Surrogate-model predictions

2H-MoS₂, Re–Ba complex (ReMo–BaMo)
functional: surrogate HSE06 hybrid DFT
association energy for neutral pair from neutral constituents (energy released on pairing): 1.32 eV